Note: every value here is a machine-learned estimate of the named method's result; none was calculated or measured. Some random noise has been added.

For a system consisting of a vacancy with two Ga on neighbouring lattice sites in germanium with the Ag interstitial attached, the ML-predicted HSE06 attachment energy (one extra neutral interstitial joining a neutral cluster, positive if bound) is about 3.6 eV.
The ML-predicted HSE06 result for the pair stabilization energy (energy saved by combining two neutral defects into a neutral complex) of the nearest-neighbour configuration of the Cu-on-Si substitution and a single Au atom replacing Ge in SiGe (F-43m) is 1.0 eV.
Method: ML-predicted HSE06; property: total neutral-cluster binding energy; structure: the dopant-decorated vacancy NSn2V in germanium; value: 2.8 eV.
Checked the ML-predicted HSE06 binding energy (energy released when two neutral defects form a neutral pair) for a single F interstitial paired with substitutional Pt at nearest-neighbour distance in Si and got 1.0 eV.
Modelling a complex of W at a site normally held by Si and a single Au interstitial at nearest-neighbour separation in SiGe (F-43m) with ML-predicted HSE06, one finds that the neutral-pair binding energy is 2.71 eV.
The binding energy (neutral pair relative to its separate neutral parts, positive if bound) that ML-predicted HSE06 assigns to the 1NN complex of one B atom in an interstitial position with vanadium occupying one Si site in Si (Fd-3m) is 2.03 eV.
Turning to an extra Ag atom between lattice sites adjacent to the Bi-on-Si substitution in Si (Fd-3m), the ML-predicted HSE06 association energy (energy released on pairing, with all species neutral) amounts to 0.5 eV.
[ML-predicted HSE06] The pair binding energy (neutral charge states, negative if unbound) for the nearest-neighbour configuration of La at a site normally held by Ge and an extra Hf atom between lattice sites in SiGe, ordered as zinc blende (the real alloy is random) is 3.0 eV.
[ML-predicted HSE06] The binding energy (neutral pair relative to its separate neutral parts, positive if bound) for a complex of a single F interstitial and substitutional Au on the Si site at nearest-neighbour separation in SiGe, ordered as zinc blende (the real alloy is random) is about 0.7 eV.
Q: What is the ML-predicted HSE06 defect binding energy (pair and separate parts all uncharged, positive means bound) for a single B interstitial in the first coordination shell of In occupying one Ge site in germanium? A: 1.0 eV.
Applied to SiGe, ordered as zinc blende (the real alloy is random) with Hf occupying one Si site sitting right next to Na at a site normally held by Ge, ML-predicted HSE06 gives the binding energy (energy released when two neutral defects form a neutral pair) as 2.42 eV.
The table lists the ML-predicted HSE06 pair binding energy (energy of the isolated neutral defects minus that of the neutral pair) for the first-neighbour pair formed by the W_i defect and B occupying one Si site in silicon as about 1.49 eV.
ML-predicted HSE06 predicts the pair dissociation energy (energy needed to split the neutral pair into isolated neutral defects) for substitutional Ge as a nearest neighbour of the W_i defect in Si to be 0.1 eV.
